Machine-learning estimates, not calculations

a PbTe(100) (Fm-3m)/MgCN2(01-12) (R-3m) stack was studied in ML-predicted r2SCAN+rVV10, where its work of separation equals 0.3 J/m².
Within ML-predicted r2SCAN+rVV10, a HoTe(100) (Fm-3m)/TbTe(100) (Fm-3m) stack is found to have a work of separation of 1.14 J/m².
a Ti2N(110) (P42/mnm)/PtSn2(111) (Fm-3m) stack was studied in ML-predicted r2SCAN+rVV10, where its work of separation equals 2.83 J/m².
Within ML-predicted r2SCAN+rVV10, an InP(110) (F-43m)/Xe(100) (Fm-3m) stack is found to have a work of separation of 0.14 J/m².